Surrogate-model predictions

Compound, Space group, Case, Theory, Remark, Result
B1 N1, F-43m, Br atom occupying a N lattice site paired with a Sn atom occupying a B lattice site, ML-predicted hybrid DFT (HSE06), shallow levels aren't counted, ε(+1/0) − E_v 5.1 eV
quartz (SiO2), P3_221, Ge atom occupying a Si lattice site paired with a Li atom occupying a Si lattice site, ML-estimated hybrid DFT (HSE06), shallow levels aren't counted, ε(−2/−3) − E_v 4.22 eV
wurtzite ZnO, -, Cu atom occupying a Zn lattice site paired with a Fe atom occupying a Zn lattice site, ML-predicted hybrid DFT (HSE06), shallow levels aren't counted, ε(+1/0) − E_v 1.79 eV
4H-SiC, P63mc, Mo on C's site next to interstitial F, ML-estimated hybrid DFT (HSE06), shallow levels aren't counted, ε(0/−1) − E_v 2.59 eV
zinc-blende ZnS, F-43m, Li atom occupying a Zn lattice site paired with a Zn-site vacancy, ML-predicted hybrid DFT (HSE06), shallow levels aren't counted, ε(0/−1) − E_v 0.5 eV
hexagonal La2O3, P-3m1, In atom occupying a La lattice site paired with a Mn atom occupying a La lattice site, ML-predicted hybrid DFT (HSE06), shallow levels aren't counted, ε(−2/−4) − E_v 4.81 eV
wurtzite BeO, P6_3mc, Mo atom occupying a Be lattice site paired with a Sc atom occupying a Be lattice site, estimated hybrid DFT (HSE06), shallow levels aren't counted, ε(+1/0) − E_v 6.89 eV
anatase (TiO2), -, Cl atom occupying an O lattice site paired with Cu at an interstitial site, ML-estimated hybrid DFT (HSE06), shallow levels aren't counted, ε(+3/+2) − E_v 1.86 eV
beta-Si3N4, P6_3/m, Cd atom occupying a Si lattice site paired with a Hf atom occupying a Si lattice site, estimated hybrid DFT (HSE06), shallow levels aren't counted, ε(0/−1) − E_v 0.94 eV
2H-WS2, P63/mmc, Al on W's site next to P on W's site, ML-predicted hybrid DFT (HSE06), shallow levels aren't counted, ε(−2/−3) − E_v 0.99 eV
rutile SnO2, -, Mo atom occupying a Sn lattice site paired with a Sn-site vacancy, surrogate hybrid DFT (HSE06), shallow levels aren't counted, ε(+1/−1) − E_v 1.7 eV
ordered Hf0.5Zr0.5O2, Pc, "Y atom occupying a Hf lattice site paired with a Hf-site vacancy, an ordered alloy", ML-estimated hybrid DFT (HSE06), shallow levels aren't counted, ε(−3/−5) − E_v 2.16 eV
diamond cubic Si, Fd-3m, Ba at a substitutional site paired with Cl at an interstitial site, ML-estimated hybrid DFT (HSE06), shallow levels aren't counted, ε(+2/+1) − E_v 0.06 eV
rock-salt MgO, -, As atom occupying an O lattice site paired with a Mn atom occupying a Mg lattice site, ML-estimated hybrid DFT (HSE06), shallow levels aren't counted, ε(+3/+2) − E_v 0.84 eV
beta-Ga2O3, C2/m, Li on Ga's site next to Te on O's site, ML-estimated hybrid DFT (HSE06), shallow levels aren't counted, ε(0/−1) − E_v 2.62 eV
zinc-blende InP, F-43m, Se atom occupying a P lattice site paired with vanadium at an interstitial site, ML-hybrid DFT (HSE06), shallow levels aren't counted, ε(+1/0) − E_v 1.25 eV